Machine-learning estimates, not calculations

crystal, method, remark, interfacial work of separation [J m-2]
orthorhombic Cu₂GeTe₃ (121) deposited on tetragonal SnO₂ (101), ML-estimated r²SCAN+rVV10, this method failed a lab check: work of separation, 1.1
tetragonal ZrH₂ (101) deposited on cubic PbTe (110), ML-estimated r²SCAN+rVV10, this method failed a lab check: work of separation, 0.8
hexagonal VP (10-10) deposited on rhombohedral perovskite CsGeI₃ (11-20), ML-estimated r²SCAN+rVV10, this method failed a lab check: work of separation, 0.5
P21212 Pd7Se4(110) on P-3m1 TiSe2(0001), ML-estimated r²SCAN+rVV10, -, 0.9
L12 ScRh₃ (110) deposited on orthorhombic GdScO₃ (100), ML-estimated r²SCAN+rVV10, this method failed a lab check: work of separation, 2.2
MoC (10−11)–Ca (111) interface, ML-estimated r²SCAN+rVV10, "this method has passed no lab check, and failed one on pairs that react", 2.3
bcc Cs (111) deposited on trigonal SrZn₂As₂ (0001), ML-estimated r²SCAN+rVV10, this method failed a lab check: work of separation, 0.5
I4/mcm W5Si3(100) on Fm-3m InTe(100), ML-estimated r²SCAN+rVV10, -, 1.7
SiO₂ (100) [P4₁2₁2] deposited on cubic BaTe (100), ML-estimated r²SCAN+rVV10, -, 1.7
tetragonal TiGa₃ (101) deposited on hexagonal Sm (0001), ML-estimated r²SCAN+rVV10, -, 2.7
monoclinic Ta₂Se₃ (10-1) deposited on Nowotny–Juza LiZnP (110), ML-estimated r²SCAN+rVV10, this method failed a lab check: work of separation, 0.4
tetragonal YSi₂ (001) deposited on cubic C (100), ML-estimated r²SCAN+rVV10, this method failed a lab check: work of separation, 3.8
tetragonal PdHg (101) deposited on tetragonal MgF₂ (100), ML-estimated r²SCAN+rVV10, this method failed a lab check: work of separation, 0.3
cubic TiN (100) deposited on L12 ScRh₃ (110), ML-estimated r²SCAN+rVV10, -, 2.8
hexagonal Nb₂AlC (10-10) deposited on bct In (110), ML-estimated r²SCAN+rVV10, -, 1.8
rhombohedral SbI₃ (10-11) deposited on monoclinic TaON (100), ML-estimated r²SCAN+rVV10, -, 0.6